Machine-learning estimates, not calculations

[surrogate HSE06] h-BN in P6_3/mmc, complex of a Si substitutional on B and a F substitutional on N: Eb for F_N^0 + Si_B^0 → (F_N-Si_B)^0 (> 0 is attractive) = 2.46 eV
[estimated HSE06] HfO2 in Pca21, S on O's site next to Zr on Hf's site (remark: shallow levels aren't counted): ε(6+/4+) − Ev = 0.95 eV
[ML-estimated HSE06] α-quartz GeO2 in P3121, Mo on Ge's site next to P on Ge's site (remark: shallow levels aren't counted): ε(+/−) − Ev = 5.07 eV
[ML-estimated HSE06] monoclinic O2Zr in P2_1/c, complex of H in an interstitial position and a Mn substitutional on Zr: Eb for Mn_Zr^+ + H_i^+ → (Mn_Zr-H_i)^2+ (> 0 is attractive) = 0.02 eV
[ML-predicted r2SCAN] CdTe in F-43m, Co interstitial migration, zinc-blende, triply positive: migration barrier = 0.76 eV
[surrogate HSE06] zinc blende GeSi, complex of a vacant Si site and a vanadium substitutional on Ge, long-range-ordered alloy (remark: shallow levels aren't counted): ε(+/0) − Ev = 0.03 eV
[surrogate r2SCAN] TeZn in F-43m, diffusion of Zn-site Ti via Zn vacancies, zinc-blende, doubly negative: migration barrier = 1.46 eV
[estimated HSE06] α-Al2O3 in R-3c, As on O's site next to Sn on Al's site (remark: shallow levels aren't counted): ε(4+/3+) − Ev = 1.02 eV
[estimated HSE06] zinc blende CSi, complex of a Sr substitutional on Si and a B substitutional on Si (remark: shallow levels aren't counted): ε(−/2−) − Ev = 1.57 eV
[ML-predicted HSE06] beta-Ga2O3 in C2/m, S on O's site next to interstitial C (remark: shallow levels aren't counted): ε(+/0) − Ev = 3.19 eV
[estimated HSE06] alpha-SnO in P4/nmm, Ag on Sn's site next to interstitial F (remark: shallow levels aren't counted): ε(0/−) − Ev = 0.32 eV
[ML-predicted HSE06] diamond-cubic Ge in Fd-3m, complex of F in an interstitial position and Cu in an interstitial position: Eb for Cu_i^+ + F_i^- → (Cu_i-F_i)^0 (> 0 is attractive) = 0.46 eV